{"formula": "amorphous Zr27Hf3.3Ta2.6O67.1", "xc": "ML-DFT-r2SCAN", "remark": "a learned potential made the glass", "static dielectric constant": 23.5}